ML-r2SCAN meta-GGA gives monoclinic KNaSrTa2Nb2O12 (C2/m) an ε_s of 86. ML-r2SCAN meta-GGA gives rhombohedral RbAl3(SeO4)2(OH)6 (R-3m) an ε_s of 6.24. ML-r²SCAN and r²SCAN+rVV10 gives orthorhombic antimony(III) oxyfluoride (SbOF) (Pbca) an ε_s of 13.4. ML-r2SCAN meta-GGA predicts that tetragonal MgSrSi2As4 (I-4) has an ε_s of 16.2. ML-r²SCAN and r²SCAN+rVV10 gives orthorhombic BaLaAlO4 (P2_12_12_1) an ε_s of 18.7. ML-r²SCAN and HSE06 predicts that triclinic Gd3NiAlS7 (P-1) has an ε_s of 15.4. ML-r²SCAN, with HSE06's ε∞ gives orthorhombic Ti5O8 (Fmm2) an ε_s of 24.9. ML-r²SCAN and HSE06 predicts that orthorhombic Ag5CrF8 (Pnnm) has an ε_s of 8.2. ML-r²SCAN and r²SCAN+rVV10 predicts that monoclinic MoO(As2O7) (C2/m) has an ε_s of 13.1. ML-r²SCAN+U and HSE06 predicts that triclinic Zn15NiW8O32 (P1) has an ε_s of 16.0. ML-r²SCAN and HSE06 gives cubic CaNi3Sn4O12 (Im-3) an ε_s of 21.9. ML-r2SCAN meta-GGA gives monoclinic ZrPN3 (C2/c) an ε_s of 20.1. ML-r²SCAN and r²SCAN+rVV10 gives Cs2AgSb (Cmcm) an ε_s of 10.6. ML-r2SCAN meta-GGA predicts that monoclinic ordered FeAs0.5P1.5 (Pm) has an ε_s of 31.9. ML-r²SCAN+U and HSE06 predicts that hexagonal BiZr3F15 (P6_3/mcm) has an ε_s of 12.8. ML-r²SCAN+U and HSE06 gives orthorhombic Hf7VSn2O19 (Aem2) an ε_s of 19.5.